Estimates for ideal, clean interfaces

Crystal & Method & Remark & Work of separation [J/m2] \\
\hline
sodium fluoride (001) (rock salt structure) covered by AgMg (110) & ML-predicted r2SCAN+rVV10 & this method failed a lab check: a work of adhesion's change between two substrates & 0.4 \\
tetragonal copper indium sulfide (103) with a cubic Pd3Sn (111) overlayer & ML-predicted r2SCAN+rVV10 & this method failed a lab check: work of separation & 1.6 \\